{"compound": "Ge with a Ge0.9Y0.1O1.95 overlayer", "method": "ML-r2SCAN with hybrid band edges", "remark": "a learned potential made the glass; this method failed a lab check", "electron barrier height [eV]": 1.4}
{"compound": "4H-SiC with a Nb0.6P0.4O2.5 overlayer", "method": "ML-r2SCAN with hybrid band edges", "remark": "a learned potential made the glass; this method failed a lab check", "electron barrier height [eV]": 0.6}
{"compound": "Si with a Hf0.6Ti0.4O2 overlayer", "method": "ML-r2SCAN with hybrid band edges", "remark": "a learned potential made the glass; this method failed a lab check", "electron barrier height [eV]": 0.6}
{"compound": "amorphous Ti0.7Nb0.3O1.84N0.2 on 4H-SiC", "method": "ML-r2SCAN with hybrid band edges", "remark": "a learned potential made the glass; this method failed a lab check", "electron barrier height [eV]": -0.6}
{"compound": "SiGe with a HfO1.71N0.19 overlayer", "method": "ML-r2SCAN with hybrid band edges", "remark": "a learned potential made the glass; this method failed a lab check", "electron barrier height [eV]": 1.8}
{"compound": "ML WSe2 with an Al0.9Hf0.1O1.33N0.15 overlayer", "method": "ML-r2SCAN with hybrid band edges", "remark": "a learned potential made the glass; this method failed a lab check", "electron barrier height [eV]": 1.4}
{"compound": "4H-SiC with a Sn0.7Nb0.3O2.15 overlayer", "method": "ML-r2SCAN with hybrid band edges", "remark": "a learned potential made the glass; this method failed a lab check", "electron barrier height [eV]": -1.1}
{"compound": "ML MoSe2 with a TiO2 overlayer", "method": "ML-r2SCAN with hybrid band edges", "remark": "a learned potential made the glass; this method failed a lab check", "electron barrier height [eV]": 0.0}